Machine-learning estimates, not calculations

4H-SiC in P63mc, interstitial Cl atom and the N_Si substitutional defect on neighbouring sites
functional: estimated HSE06
remark: shallow levels aren't counted
+1/0 charge-state transition energy above the VBM: 1.41 eV